Machine-learning estimates for real and hypothetical materials.

With ML-HSE06, we obtain for orthorhombic SnGe$_2$TeSe$_2$ (space group #36) a predicted band gap of 1.00 eV. With ML-HSE06, we obtain for DyKTe2 (space group Cmce) (remark: 4f levels left out) a predicted band gap of 1.84 eV. Calculations on IrP3O9 (space group C2/c) with ML-HSE06 yield a predicted band gap of 4.27 eV. With ML-HSE06, we obtain for monoclinic yttrium sulfate hydroxide (space group #14) a predicted band gap of 7.62 eV. With ML-G0W0 with spin-orbit coupling, we obtain for trigonal Ba$_2$H$_2$O (space group #164) a predicted band gap of 3.93 eV. Calculations on monoclinic Ir$_2$AlGe (space group #14) with ML-HSE06 yield a predicted band gap of 0.00 eV. Calculations on rhombohedral CuSr$_7$Al$_{12}$O$_{24}$Se$_2$ (space group #160) with ML-HSE06 yield a predicted band gap of 2.02 eV. Calculations on Li15BaO(CN2)7(OH) (space group Cm) with ML-HSE06 yield a predicted band gap of 5.11 eV. With ML-HSE06, we obtain for Y2Fe7H9Pd6 (space group Imma) a predicted band gap of 0.00 eV. With ML-G0W0 from HSE06 with spin-orbit coupling, we obtain for monoclinic GaMoO$_4$ (space group #14) a predicted band gap of 1.94 eV. With ML-HSE06, we obtain for rhombohedral MgPt$_7$Ge$_2$Nb$_2$ (space group #166) a predicted band gap of 0.00 eV. With ML-HSE06, we obtain for orthorhombic CoUSi$_3$ (space group #62) a predicted band gap of 0.00 eV. Calculations on hexagonal Li$_2$BaZrSe$_4$ (space group #187) with ML-HSE06 yield a predicted band gap of 0.99 eV. Calculations on tetragonal Ba$_2$SrZr$_2$O$_7$ (space group #139) with ML-HSE06 yield a predicted band gap of 4.71 eV. With ML-DD-r2SCANH with spin-orbit coupling, we obtain for orthorhombic Hg$_3$ZnS$_4$ (space group #63) a predicted band gap of 1.07 eV. Calculations on monoclinic TlGaO$_2$ (space group #11) with an ML model of an optimally tuned hybrid with spin-orbit coupling yield a predicted band gap of 2.28 eV. With ML-HSE06, we obtain for rhombohedral Mn$_2$VS$_3$ (space group #166) a predicted band gap of 2.33 eV. Calculations on orthorhombic Ni$_7$In$_2$GaN$_2$ (space group #38) with ML-HSE06 yield a predicted band gap of 0.00 eV. With ML-HSE06, we obtain for orthorhombic Pt$_3$HgMg$_2$ (space group #63) a predicted band gap of 0.00 eV. With ML-HSE06, we obtain for monoclinic Ra$_2$Mg$_3$H$_{10}$ (space group #12) a predicted band gap of 3.99 eV. With ML-HSE06, we obtain for monoclinic Ba$_3$InAsPbSe$_7$ (space group #15) a predicted band gap of 1.51 eV. Calculations on rhombohedral Zn$_5$TeSe$_4$ (space group #160) with ML-HSE06 yield a predicted band gap of 1.32 eV. With ML-HSE06, we obtain for monoclinic Be$_3$SiGe$_2$N$_6$ (space group #14) a predicted band gap of 5.25 eV. With ML-HSE06, we obtain for monoclinic Ag$_2$AlF$_6$ (space group #12) a predicted band gap of 0.41 eV. With ML-HSE06, we obtain for trigonal strontium magnesium molybdenum oxide (space group #164) a predicted band gap of 3.30 eV. Calculations on Te22H28Cd3Ti2S14P2 (space group P-1) with ML-HSE06 yield a predicted band gap of 1.43 eV. Calculations on orthorhombic Na$_3$ScNb$_2$O$_8$ (space group #58) with ML-GW (G0W0 from r2SCAN) yield a predicted band gap of 6.23 eV. Calculations on trigonal KNa$_2$Cl$_3$ (space group #164) with ML-HSE06 yield a predicted band gap of 6.52 eV. With ML-HSE06, we obtain for rhombohedral Na$_6$ScF$_{12}$ (space group #148) a predicted band gap of 2.06 eV. Calculations on triclinic Sr$_{16}$Ti$_7$TeO$_{32}$ (space group #1) with ML-PBE0 yield a predicted band gap of 4.16 eV. Calculations on monoclinic AgAuC$_4$Se$_4$O$_{12}$F$_{12}$ (space group #15) with ML-HSE06 yield a predicted band gap of 2.14 eV. Calculations on U3N5 (space group P63/mmc) with ML-HSE06 yield a predicted band gap of 0.41 eV.